Estimates for ideal, clean interfaces

Compound	Functional	Remark	Work of separation [J/m²]
PdSe2(001) grown on AlAs(110)	surrogate r2SCAN+rVV10	-	0.4
Co2B(211) grown on fcc Co(100)	surrogate r2SCAN+rVV10	-	4.6
Pm-3m HoTl(111) on Fm-3m NdTe(100)	surrogate r2SCAN+rVV10	-	1.3
TiN(001) deposited on HfSi2(101)	surrogate r2SCAN+rVV10	this method has passed no lab check, and failed one on pairs that react	1.5
P6/mmm YbSi2(10-11) on F-43m TmNiSb(110)	surrogate r2SCAN+rVV10	this method failed a lab check: work of separation	1.9
TiRe(100) grown on Fe3Al(100)	surrogate r2SCAN+rVV10	-	6
ScCl3(0001) grown on InN(11-20)	surrogate r2SCAN+rVV10	-	0.3
Ca(111) grown on CoSi2(110)	surrogate r2SCAN+rVV10	-	2.7
P-6m2 WN(10-12) on Fm-3m AgBr(100)	surrogate r2SCAN+rVV10	this method failed a lab check: work of separation	1.8
NbGa3(112) grown on tetragonal MoO2(101)	surrogate r2SCAN+rVV10	-	2.2
Ta3Al2C(110) grown on Ti3AlN(110)	surrogate r2SCAN+rVV10	-	4.6
YB2(10-11) grown on RuSb2(101)	surrogate r2SCAN+rVV10	this method failed a lab check: work of separation	2.5
GeAsSe(001) grown on CaSb2O6(10-12)	surrogate r2SCAN+rVV10	-	0.4
I4/mmm Y2BiO2(103) on Fm-3m Rh(110)	surrogate r2SCAN+rVV10	-	2.4
TiAl(101) on Nb2C(01−11) (anti-CdI2 structure)	surrogate r2SCAN+rVV10	this method has passed no lab check, and failed one on pairs that react	3.8
Cu(100) grown on NaF(100)	surrogate r2SCAN+rVV10	this method failed a lab check: work of separation	0.4